Calculated results with some random noise added

{"formula": "β-Ga2O3", "case": "Li on Ga's site next to Zn on Ga's site", "xc": "approximate HSE06", "E_B (neutral) [eV]": 1.16}
{"formula": "zinc-blende InP", "sg": "F-43m", "case": "nearest-neighbor pair of the In vacancy and substitutional C on the P sublattice", "xc": "approximate HSE06", "remark": "C_P–v_In(+1) can rearrange into a lower defect; C_P–v_In can rearrange into a lower defect; v_In(0) can rearrange into a lower defect; the host may rearrange around v_In(0); v_In can rearrange into a lower defect", "binding energy (positive if they attract) (C_P(-1) + v_In(0) + 2 h⁺ → C_P–v_In(+1)) [eV]": 2.08}
{"formula": "wurtzite GaN", "sg": "P63mc", "case": "vacancy of Ga next to interstitial F", "xc": "approximate HSE06", "remark": "v_Ga–F_i(0) can rearrange into a lower defect; v_Ga–F_i can rearrange into a lower defect; F_i can rearrange into a lower defect", "neutral binding energy [eV]": 2.71}
{"formula": "c-In2O3", "case": "Hf_In-N_O complex", "xc": "approximate HSE06", "remark": "Hf_In–N_O(+5) has rearranged away from the named sites; Hf_In–N_O(+5) may not be converged; N_O(+5) may not be converged", "binding energy (Fermi level at the host's own trapped hole's level) [eV]": -1.02}